Surrogate-model predictions

We ran estimated r2SCAN on migration of interstitial nitrogen in BAs [F-43m] (zinc-blende, charge +3) and found that its activation energy for migration is 1.73 eV.
When the N_i defect directly beside one Ni atom in an interstitial position in diamond cubic Si is calculated with ML-estimated HSE06, the binding energy, neutral complex from neutral partners is 0.76 eV.
When a complex of silicon substituting for yttrium and a copper atom at an interstitial site in cubic Y2O3 [Ia-3] is calculated with surrogate HSE06 (remark: shallow levels aren't counted), the energy of the 0/-1 transition above the valence band top is 4.89 eV.
When the Ca_Ga substitutional defect and the N_i defect side by side in InGaZnO4 [P2/m] (an ordered alloy) is calculated with ML-predicted HSE06 (remark: shallow levels aren't counted), the CBM-referenced depth of ε(-1/-2) is 0.19 eV.